Surrogate-model predictions

RuO2(110)/TmAu(110) junction by surrogate r²SCAN+rVV10 => work of interfacial separation 3.8 J/m^2
hexagonal GaN(10-10)/RbAlF4(100) junction by surrogate r²SCAN+rVV10 => work of interfacial separation 0.88 J/m^2
Fm-3m Cu(110) on P-3m1 PdTe2(0001) by surrogate r²SCAN+rVV10 => work of interfacial separation 1.91 J/m^2
BaAg5(10-10)/TaN(11-20) [P-62m] junction by surrogate r²SCAN+rVV10 => work of interfacial separation 1.82 J/m^2